Machine-learned estimates follow: all values approximate what the named method would give, and none is a calculation or measurement. Some random noise has been added.

Q: What is the surrogate HSE06 association energy (energy released on pairing, with all species neutral) for a defect pair in InP with W at an interstitial site next to one Ca atom in place of a host In atom? A: 1.95 eV.
Surrogate HSE06 predicts the binding energy (cost of moving the two defects far apart, all species neutral) for an adsorbed Ti atom immediately neighbouring F occupying one S site in monolayer WS2 to be 3.4 eV.
Going by surrogate r2SCAN, the segregation energy (negative when the best interface site is more stable than a site inside the semiconductor) for the Pd2Ge/Si(111) interface with one Mn atom in an interstitial position (remark: an idealized interface) should be about -1.17 eV.
Evaluating the binding energy (separated minus paired, all defects neutral) for the first-neighbour pair formed by a single Cl interstitial and interstitial Ag in In0.5Ga0.5As, with In and Ga in alternate (001) planes (the real alloy is mostly random) with surrogate HSE06 gives 0.8 eV.
If surrogate HSE06 is used for S on the O sublattice paired with P at a site normally held by O at nearest-neighbour distance in SiO2 (P3221) (remark: all defects neutral), the resulting defect-pair binding energy is about 0.2 eV.
Estimated solute segregation energy (energy with the dopant at its preferred interface site less that with it in the semiconductor) for one Sc atom in an interstitial position at the interface of NbGe2 on Si(110) (remark: an idealized interface) (surrogate r2SCAN): -2.4 eV.
Note that the surrogate r2SCAN interface segregation energy for the Cl interstitial at the junction of Al and Ge(001) (remark: an idealized interface) is -2.85 eV.
Entry for the defect in Ge (Fd-3m) made by adding a single S interstitial to a monovacancy with one Sn substituted in its first shell (remark: all defects neutral): surrogate HSE06 stepwise interstitial binding energy = 2.6 eV.
The entry for SiGe, ordered as zinc blende (the real alloy is random) containing substitutional Au on the Ge site and a vacancy on the Ge sublattice as nearest neighbours records the surrogate HSE06 binding energy (neutral pair relative to its separate neutral parts, positive if bound) as about 1.4 eV.
With exchange and correlation described by surrogate HSE06, the neutral-pair binding energy (positive when the pair is more stable than its separate neutral parts) for a single Pt interstitial directly beside an interstitial Fe atom in zinc-blende ZnSe is about 1.55 eV.
Turning to Li on the Ge sublattice next to C on a host lattice site in germanium, the surrogate HSE06 neutral-pair binding energy amounts to about 0.91 eV.
The dopant segregation energy (best interface site relative to the semiconductor interior, negative if the interface is preferred) that surrogate r2SCAN assigns to Se occupying one Si site placed at the WGe2-on-Si(001) interface (remark: an idealized interface) is -1.7 eV.
With surrogate r2SCAN+rVV10, the relaxed adhesion energy (work per area to split the interface, minimized over which surface keeps the impurity) for the Al3Sc(111)/anti-CdI2-type Ta2C(0001) interface with 1.0e15 atoms/cm² of S (remark: this method has passed no lab check, and failed one on pairs that react) is about 1.1 J/m2.
Evaluating the pair dissociation energy (energy needed to split the neutral pair into isolated neutral defects) for the S-on-Ge substitution with Cr at a site normally held by Ge as its nearest neighbour in germanium with surrogate HSE06 gives 2.27 eV.
Q: What is the surrogate HSE06 pair dissociation energy (energy needed to split the neutral pair into isolated neutral defects) for substitutional Mg on the Ge site with a single Nb interstitial as its nearest neighbour in SiGe? A: about 2.1 eV.
Turning to an empty Se lattice site and a single Mo atom replacing W in adjacent positions in the monolayer WSe2 lattice, the surrogate HSE06 neutral-state binding energy amounts to 0.33 eV.
